Estimated by a model fitted to DFT

ML-r2SCAN+rVV10 gives CsCl-type HoRh(111)/tetragonal Sr$_{4}$P$_{2}$O(101) (remark: this method failed a lab check: work of separation) an ideal work of separation (W$_{sep}$) of 1.83 J/m².

ML-r2SCAN+rVV10 gives α-Ta(110)/orthorhombic MgGeN$_{2}$(100) (remark: this method failed a lab check: work of separation) an ideal work of separation (W$_{sep}$) of 3.1 J/m².

ML-r2SCAN+rVV10 predicts that anti-ThCr2Si2-type Gd$_{2}$BiO$_{2}$(001)/bct Pa(110) has an ideal work of separation (W$_{sep}$) of 3.09 J/m².

ML-r2SCAN+rVV10 predicts that tetragonal SrTiN$_{2}$(001)/cubic ZnSe(110) has an ideal work of separation (W$_{sep}$) of 0.63 J/m².